Estimated by a model fitted to DFT

At the estimated r2SCAN+rVV10 level, Fm-3m Al(111) on Fd-3m LiGa(111) shows an interfacial work of separation of 1.03 J/m^2.
At the estimated r2SCAN+rVV10 level, a film of cubic BaSnO3(110) on tetragonal MnF2(100) shows an interfacial work of separation of 1.51 J/m^2.
At the estimated r2SCAN+rVV10 level, a film of C11b TaNi2(110) on tetragonal CoPt(101) shows an interfacial work of separation of 4.98 J/m^2.
At the estimated r2SCAN+rVV10 level, Fm-3m Co2FeSi(100) on Cmcm ScGe2(010) shows an interfacial work of separation of 3.73 J/m^2.
According to estimated r2SCAN+rVV10, P63/mmc Co(0001) on P-6m2 GaSe(0001) (remark: this method failed a lab check: work of separation) has an interfacial work of separation of 0.69 J/m^2.
At the estimated r2SCAN+rVV10 level, a film of cubic Co2MnGa(100) on orthorhombic TlF(001) (remark: this method failed a lab check: work of separation) shows an interfacial work of separation of 1.04 J/m^2.
According to estimated r2SCAN+rVV10, Sr(001) on top of OsO2(101) (remark: this method has passed no lab check, and failed one on pairs that react) has an interfacial work of separation of 2.24 J/m^2.
According to estimated r2SCAN+rVV10, a film of cubic AcH2(110) on A15 Nb3Au(110) has an interfacial work of separation of 2.13 J/m^2.
At the estimated r2SCAN+rVV10 level, a film of hexagonal TaSi2(10-11) on tetragonal Nb5Ge3(110) shows an interfacial work of separation of 3.77 J/m^2.
According to estimated r2SCAN+rVV10, a film of hexagonal Ti2AlC(0001) on orthorhombic RuP2(001) (remark: this method failed a lab check: work of separation) has an interfacial work of separation of 4.96 J/m^2.
According to estimated r2SCAN+rVV10, Pm-3m FeCo(110) on P6222 NbGe2(10-10) has an interfacial work of separation of 3.43 J/m^2.
At the estimated r2SCAN+rVV10 level, Pm-3m YbHg(110) on 4H SiC(11-20) (remark: this method failed a lab check: work of separation) shows an interfacial work of separation of 2.19 J/m^2.